Machine-learning estimates, not calculations

One Sn atom in place of a host Zn atom next to the Ga-on-Zn substitution in wurtzite ZnO was studied in ML-HSE06 (remark: shallow levels aren't counted), where its +3/+2 transition level relative to the CBM (downward) equals 0.57 eV.